C<sub>11</sub>H<sub>16</sub>N<sub>4</sub>O (space group P-1); ML-r²SCAN+rVV10; valence-band hole effective mass: 8.9 m_0
LaYGeBr2 (space group P-1); ML-r²SCAN+rVV10; valence-band hole effective mass: 1.36 m_0
Bi<sub>3</sub>Sb<sub>9</sub>Te<sub>12</sub>As<sub>4</sub> (space group P-3); ML-r²SCAN+rVV10; valence-band hole effective mass: 0.203 m_0
Ba<sub>2</sub>OIF (space group Cmme); ML-r²SCAN+rVV10; valence-band hole effective mass: 3.7 m_0
K<sub>2</sub>U(PO<sub>4</sub>)<sub>2</sub> (space group P-3); ML-r²SCAN+U; valence-band hole effective mass: 28.7 m_0
Rb<sub>3</sub>Ca<sub>2</sub>CdBr<sub>9</sub> (space group P-3m1); ML-r²SCAN+rVV10; valence-band hole effective mass: 2.05 m_0
Sr4Pu3O10 (space group I4/mmm); ML-r2SCAN; valence-band hole effective mass: 3.06 m_0
C<sub>11</sub>H<sub>14</sub>ClGaO<sub>3</sub>S (space group P-1); ML-r²SCAN+rVV10; valence-band hole effective mass: 10.3 m_0
K<sub>14</sub>Mg<sub>2</sub>O<sub>9</sub> (space group P-3); ML-r2SCAN; valence-band hole effective mass: 20.3 m_0
double perovskite NaSm<sub>2</sub>IrO<sub>6</sub>; ML-r2SCAN; valence-band hole effective mass: 8.7 m_0
Ca2MnSbO6 (space group C2/m); ML-r²SCAN+U; valence-band hole effective mass: 2.33 m_0
MgIn<sub>3</sub>O(PO<sub>4</sub>)<sub>3</sub> (space group P2<sub>1</sub>/m); ML-r²SCAN+U; valence-band hole effective mass: 5.2 m_0
CuAlGeSiP<sub>4</sub> (space group I-4); ML-r²SCAN+rVV10; valence-band hole effective mass: 0.50 m_0
Ti3ZnTe4S9O3 (space group P41); ML-r2SCAN; valence-band hole effective mass: 1.59 m_0
Rb10Te3Br4 (space group I4/mmm); ML-r²SCAN+rVV10; valence-band hole effective mass: 3.8 m_0
B₂ErH₇Po (space group Pna2₁); ML-r²SCAN+rVV10; valence-band hole effective mass: 0.99 m_0